Estimated by a model fitted to DFT

Compound	Theory	Remark	Result
P6/mmm SrPd5(0001) on Im-3m Mo(110)	ML-r²SCAN+rVV10	-	work of separation (WoS) 4.89 J/m2
CaTe(100) (Fm3̄m)/Ca₃BiN(100) (Pm3̄m)	ML-r²SCAN+rVV10	-	work of separation (WoS) 0.74 J/m2
CoGa(110) (Pm3̄m)/Ga₂O₃(100) (C2/m)	ML-r²SCAN+rVV10	this method failed a lab check: work of separation	work of separation (WoS) 0.65 J/m2
Cmcm YSi(111) on P212121 Ag2GeO3(001)	ML-r²SCAN+rVV10	this method failed a lab check: work of separation	work of separation (WoS) 2.45 J/m2
Sn(100) on Ti2N(101) (anti-rutile structure)	ML-r²SCAN+rVV10	this method has passed no lab check, and failed one on pairs that react	interfacial cleavage energy 2.51 J/m2
FePt(100) (P4/mmm)/La₄Ti₃O₁₂(101̄4) (R3̄)	ML-r²SCAN+rVV10	this method failed a lab check: work of separation	work of separation (WoS) 1.39 J/m2
P-4m2 AlInAs2(001) [zincblende (100)] on P4mm BaTiO3(100)	ML-r²SCAN+rVV10	-	work of separation (WoS) 1.19 J/m2
I41md NbAs(001) on P4/nmm LaCuOS(001)	ML-r²SCAN+rVV10	this method failed a lab check: work of separation	work of separation (WoS) 2.46 J/m2
Fm-3m NbN(100) on P63/mmc La(0001)	ML-r²SCAN+rVV10	-	work of separation (WoS) 2.35 J/m2
TaSb₂(201̄) (C2/m)/HoAs(100) (Fm3̄m)	ML-r²SCAN+rVV10	-	work of separation (WoS) 0.82 J/m2
Ge(110) (Fd3̄m)/Ba₂CaWO₆(112) (I4/m)	ML-r²SCAN+rVV10	-	work of separation (WoS) 1.25 J/m2
I4/mcm Pt3Ge(101) on Pnma LaGaO3(110)	ML-r²SCAN+rVV10	this method failed a lab check: work of separation	work of separation (WoS) 1.24 J/m2
Nb₃Al₂C(110) (P4₁32)/Ag(110) (Fm3̄m)	ML-r²SCAN+rVV10	-	work of separation (WoS) 2.66 J/m2
Cu₂GeTe₃(010) (Imm2)/Na₂HgO₂(110) (I4/mmm)	ML-r²SCAN+rVV10	this method failed a lab check: work of separation	work of separation (WoS) 0.39 J/m2
C2/m NbSb2(10-1) on P42/mnm TaO2(100)	ML-r²SCAN+rVV10	-	work of separation (WoS) 0.49 J/m2
Ta₅Si₃(110) (I4/mcm)/TiRu(110) (Pm3̄m)	ML-r²SCAN+rVV10	-	work of separation (WoS) 4.63 J/m2